# Surrogate-model predictions for real and hypothetical materials

We ran ML-DFT (r2SCAN) on ScIn₃S₆ (P-31c, #163) and found that its bulk modulus B_0 is 36 GPa. We ran ML-DFT (r2SCAN) on LiPu₂Ti₂S₆ (Fmm2, #42) and found that its heat of formation is -1.8 eV/atom. When VAu2 on ZnO(10-10) is calculated with ML-r2SCAN with HSE06 band edges (remark: this method failed a lab check), the Schottky barrier height for electrons is -0.1 eV. When the In₀.₇₅Al₀.₂₅As₀.₃₁₂₅P₀.₁₂₅Sb₀.₅₆₂₅–InSb heterointerface, pseudomorphic on Zn₀.₁₈₇₅Cd₀.₈₁₂₅Te(001) is calculated with ML-HSE06 + spin-orbit coupling (remark: this method failed a lab check), the conduction band discontinuity ΔE_c (positive if higher in the second layer) is 0.1 eV. We ran ML-DFT (r2SCAN) on a BaMn₃S₄(013) slab (Ama2, #40) and found that its valence band maximum below the vacuum level is 4.7 eV. When TiNi₂Ga in contact with AlSb(001) is calculated with ML-DFT (r2SCAN), the interface energy E_int is 0.7 J/m2. We ran ML-HSE06 on a learned potential's paths on S vacancy hopping in YGeS (I4/mmm, #139) (ion charge: -2, path: the easiest) and found that its migration energy is 1.3 eV. When a neutral S vacancy in Al2Cr3FeS7 (I4/mmm) (S-rich) is calculated with ML-DFT (r2SCAN), the defect formation enthalpy ΔH_f is 3.3 eV. When Sr5Au2O8 (I4/mmm) is calculated with ML-DFT (r2SCAN), the ε_∞ is 4.3. We ran ML-r2SCAN+rVV10 on B₀.₆₉Si₀.₃₁O₁.₆₆ glass (remark: a learned potential made the glass) and found that its mass per unit volume is 2.0 g/cc. When Pd(110)/1L-GeSe is calculated with ML-r2SCAN+rVV10, the unrelaxed work of adhesion is 3.5 J/m2. We ran ML-DFT (r2SCAN) on a TiWO₄(100) slab (I4₁md, #109) and found that its surface energy σ is 1.1 J/m2. We ran ML-r2SCAN+rVV10 on the v_Ag× defect in LiTlInAgSe₄ (P-1, #2) (Ag-rich limit) and found that its defect formation enthalpy ΔH_f is 1.1 eV. When cubic SrTl(110) on a cubic NaCl(100) substrate, fit 2 is calculated with ML-r2SCAN+rVV10 with HSE06 band edges (remark: this method failed a lab check), the Schottky barrier height for electrons is 1.3 eV. When Na₂TaWO₆ (R-3, #148) is calculated with ML-r2SCAN+U, the plasma frequency ω_p is 3.6 eV. When orthorhombic AlInN₂(100) [wurtzite (11-20)] on top of 4H SiC(0001)A is calculated with ML-r2SCAN+rVV10 with HSE06 band edges, the valence band discontinuity ΔE_v (positive if higher in the film) is -0.7 eV. We ran ML-DFT (r2SCAN) on a Nb₃Co(110) slab (Fm-3m, #225) and found that its surface energy σ is 2.4 J/m2. We ran ML-r2SCAN+rVV10 with HSE06 band edges on trigonal CaMg₂As₂(0001) on top of t-HfO₂(100) and found that its valence band discontinuity ΔE_v (positive if higher in the film) is 3.7 eV. We ran ML-hybrid DFT (HSE06) on S on F's site in LiAsF6 (R-3) (remark: further charges may be stable) and found that its acceptor ionization energy (0/−1) is 6.1 eV. We ran ML-r2SCAN+rVV10 on Ag₂VSe₃ (P2₁/m, #11) and found that its estimated E_gap is 0.0 eV. We ran ML-hybrid DFT (HSE06) on Tm₂CdS₄ (Pnma, #62) and found that its ε_∞ is 5.3. When the N_O defect in Tl₂U₂O₇ (Imma, #74) is calculated with an ML model of the study of a defect (r2SCAN, against HSE06's band edges) (remark: further charges may be stable), the defect formation enthalpy at mid-gap E_F under the growth conditions most favourable to the defect is 3.5 eV. We ran ML-DFT (r2SCAN) on a TbYTa₂O₈(12-32) slab (R3, #146) (remark: 4f levels left out) and found that its valence band maximum below the vacuum level is 6.8 eV. We ran ML-DFT (r2SCAN) on ZnScGaO₄ (Imma, #74) (remark: without LO-TO splitting) and found that its highest-frequency Γ mode without LO–TO splitting is 666 cm^-1.